1. (110)-oriented åkermanite-type Ba2MnGe2O7 surface: ML-r²SCAN+U occupied surface-state energy relative to the VBM 0.329 eV
2. (100)-oriented B2H4CuN8O2 surface (P-1, triclinic): ML-r²SCAN+rVV10 half the trace of the surface stress tensor (tensile positive) 0.16 N/m